Machine-learning estimates for possibly hypothetical materials

We ran ML-r2SCAN with HSE06 band edges on a ZrN/AlGaN2(000-1) Schottky junction (remark: this method failed a lab check) and found that its n-type SBH is 1.71 eV. When ScCo on BP(001) is calculated with ML-r2SCAN with HSE06 band edges (remark: this method failed a lab check), the n-type SBH is 0.73 eV. We ran ML-r2SCAN with HSE06 band edges on TiSb on InAlP2(110) (remark: this method failed a lab check) and found that its n-type SBH is 0.95 eV. When a ScGe/GaN(000-1) Schottky junction is calculated with ML-r2SCAN with HSE06 band edges (remark: this method failed a lab check), the n-type SBH is 0.68 eV.